At the ML-r2SCAN level, ordered ZrSn0.125Si0.875O4 [I-4, No. 82] shows a static permittivity of 16.

At the ML-r2SCANh level, Ga2Al2Sb3P [C2] shows a static permittivity of 12.

At the ML-r2SCAN level, Ca5(AsO4)3Br [P63/m] shows a static permittivity of 11.

At the ML-r2SCAN+U and HSE06 level, V3P6O20 [C2221, No. 20] shows a static permittivity of 8.

At the ML-r2SCAN level, Na5AmO6 [C2/m] shows a static permittivity of 11.

At the ML-r2SCAN level, LaYTeO6 [P321, No. 150] shows a static permittivity of 14.

At the ML-r2SCAN0 level, Sr3Al4O9 [Cmm2, No. 35] shows a static permittivity of 8.

According to ML-HSE06, Na2MgC4 [C2/m, No. 12] has a static permittivity of 9.

According to ML-r2SCAN and r2SCAN+rVV10, ordered Mg0.5Hg0.5Te [R3m, No. 160] has a static permittivity of 13.

At the ML-r2SCAN and HSE06 level, Rb2MoF6 [P63/mmc] shows a static permittivity of 6.3.

At the ML-r2SCAN+U level, Ga2BiP3O12 [C2/m, No. 12] shows a static permittivity of 14.

At the ML-r2SCAN level, Sr2NF (strontium nitride fluoride) [R3m, No. 160] shows a static permittivity of 17.

At the ML-r2SCAN level, Rb2YSbS4 [P21] shows a static permittivity of 14.

According to ML-r2SCAN, SrLa2Ga2O7 [I4/mmm, No. 139] has a static permittivity of 34.

At the ML-r2SCAN level, Ba3UO6 [P21/c] shows a static permittivity of 18.

At the ML-r2SCAN and r2SCAN+rVV10 level, ordered W0.75Mo0.25SeS [P-6m2, No. 187] shows a static permittivity of 12.

According to ML-r2SCAN, Y2ZrO4S [Pbcm, No. 57] has a static permittivity of 21.

At the ML-r2SCAN+U and HSE06 level, NiHfO3 [R32] shows a static permittivity of 16.

At the ML-r2SCAN level, Na2UO4 (sodium monouranate) [P2/m, No. 10] shows a static permittivity of 10.

According to ML-r2SCANh, Al2Ge2O7 [Fdd2, No. 43] has a static permittivity of 7.

According to ML-r2SCAN, Zn3P3N7 [C2/c] has a static permittivity of 10.

According to ML-r2SCAN, ordered SnZr0.25Ti0.75O3 [I4mm, No. 107] has a static permittivity of 54.

According to ML-r2SCAN, Na4WSe4S [P4/nmm, No. 129] has a static permittivity of 8.

At the ML-r2SCAN level, TlCd(ClO2)3 [Cm, No. 8] shows a static permittivity of 10.